Estimates only: a machine-learned model predicted what each named method would give, and no value below is a calculation or measurement. Some random noise has been added.

[ML-predicted DFT-r2SCAN] The relaxed separation work (lower of the values for leaving the impurity on the film or on the substrate) for the Cu(111)-on-scheelite-structured HfGeO4(001) interface carrying 2.8 Cl atoms per square nanometre (remark: not checked against measurements) is about 0.04 J m-2.
ML-predicted DFT-r2SCAN predicts the film-substrate work of separation (including relaxation, with the impurity remaining on the surface where it is more stable) for antifluorite-structured Na2O(111) coated with Ir(001), with 3.8 atoms of N per square nanometre at the boundary (remark: not checked against measurements) to be about 0.57 J m-2.
If you need the relaxed work of separation (impurity left on the energetically preferred surface) for an interface holding 1.2e15 atoms/cm² of S between W(110) and fluorite-structured CaF2(111) (remark: this method failed a lab check: a work of adhesion's change between two substrates), ML-predicted r2SCAN+rVV10 gives 0.4 J m-2.
We report the ML-predicted r2SCAN+rVV10 relaxed separation energy per unit area for Mg(0001)/rock salt-structured LiF(110) with 11.5 atoms/nm² of H between film and substrate (remark: this method failed a lab check: a work of adhesion's change between two substrates) as about 0.7 J m-2.
Result for an overlayer of Pt3Sn(111) on fluorite-structured CaF2(111) with Zr at 4.5 atoms per nm² at the buried interface (remark: not checked against measurements), ML-predicted DFT-r2SCAN level, work of separation (relaxed, with the impurity staying on whichever surface gives the lower energy): 1.0 J m-2.
The ML-predicted r2SCAN+rVV10 value of the relaxed separation work (lower of the values for leaving the impurity on the film or on the substrate) for Au(111) on baryte-structured BaSO4(100) with Al at a coverage of 0.60 ML where the two meet (remark: this method failed a lab check: a work of adhesion's change between two substrates) is 0.74 J m-2.
For the work of separation of the Ru(0001)-on-Zr-ended aluminium diboride-structured ZrB2(0001) interface carrying an amount of C equivalent to 0.62 ML (remark: not checked against measurements), ML-predicted DFT-r2SCAN yields 5.0 J m-2.
We report the ML-predicted r2SCAN+rVV10 relaxed work of separation (impurity left on the energetically preferred surface) for the interface between CoAl(110) and TiSi2(001) (C54 type) containing H impurities at 3.8e14 cm⁻² (remark: this method has passed no lab check, and failed one on pairs that react) as 3.2 J m-2.
For a layer of W(110) on a substrate of B-ended CuAl2-structured W2B(001) with a sheet density of 3.2e14 O atoms per cm² sandwiched between them (remark: this method has passed no lab check, and failed one on pairs that react), we find the ML-predicted r2SCAN+rVV10 relaxed work of separation (cost per unit area of detaching the film, with the impurity on the more favourable face) to be 3.6 J m-2.
The table lists the ML-predicted DFT-r2SCAN work of separation (relaxed, with the impurity staying on whichever surface gives the lower energy) for the Rh(111)/ZrO2(-111) (baddeleyite type) boundary decorated with 9.0e14 atoms/cm² of Cl (remark: not checked against measurements) as 0.0 J m-2.
The value we adopt for the ML-predicted r2SCAN+rVV10 film-substrate work of separation (including relaxation, with the impurity remaining on the surface where it is more stable) of Al-ended 211 MAX-structured V2AlC(0001) coated with Sr(111), with H at a coverage of 1.29 ML at the boundary (remark: this method has passed no lab check, and failed one on pairs that react) is about 0.9 J m-2.
The entry for Os(0001) on β-YF3-structured YF3(001) with 13.8 atoms/nm² of S between them (remark: not checked against measurements) records the ML-predicted DFT-r2SCAN relaxed film-substrate work of separation as about 0.11 J m-2.
For reference, the ML-predicted r2SCAN+rVV10 impurity-modified work of separation for an overlayer of Ir(111) on wurtzite-structured ZnO(10-10) with N at 0.75 monolayer coverage at the buried interface (remark: this method failed a lab check: a work of adhesion's change between two substrates) is 0.7 J m-2.
As for the TiN(001)/TaN-ended ε-Fe2N-structured Ta2N(-12-11) boundary decorated with B at a dose of 2.0e14 cm^-2 (remark: this method has passed no lab check, and failed one on pairs that react), the work of separation (relaxed, with the impurity staying on whichever surface gives the lower energy) with ML-predicted r2SCAN+rVV10 comes out at about 3.26 J m-2.
ML-predicted r2SCAN+rVV10 puts the impurity-modified work of separation for the Ag(111)/rhombohedral perovskite-structured LaAlO3(10-14) interface after the addition of N at 2.5 atoms per nm² (remark: this method failed a lab check: a work of adhesion's change between two substrates) at 1.4 J m-2.
ML-predicted r2SCAN+rVV10 predicts the work of separation (relaxed separated slabs minus the joined interface, per unit area, with the impurity on its preferred side) for the Cd(0001)/Al-ended 211 MAX-structured Ti2AlN(0001) interface after the addition of B at a dose of 9.3e14 cm^-2 (remark: this method has passed no lab check, and failed one on pairs that react) to be about 0.4 J m-2.
